Surrogate-model predictions

{"compound": "bixbyite indium oxide", "system": "sulfur-for-oxygen substitution complexed with a tin-for-indium substitution", "method": "ML-estimated DFT-HSE06", "remark": "shallow levels aren't counted", "transition level above valence band (+7/+5) [eV]": 0.49}
{"compound": "α-quartz silica", "system": "copper in an interstitial position complexed with sodium in an interstitial position", "method": "ML-estimated DFT-HSE06", "remark": "shallow levels aren't counted", "transition level above valence band (+2/0) [eV]": 4.46}
{"compound": "4H-SiC", "space_group": "P63mc", "system": "F on C's site next to interstitial Cu", "method": "surrogate DFT-HSE06", "binding energy (positive if they attract) (F_C(0) + Cu_i(-1) → F_C–Cu_i(-1)) [eV]": 2.15}
{"compound": "baddeleyite-type hafnium oxide", "system": "tungsten-for-hafnium substitution complexed with potassium in an interstitial position", "method": "surrogate DFT-HSE06", "remark": "shallow levels aren't counted", "transition level above valence band (0/-2) [eV]": 5.18}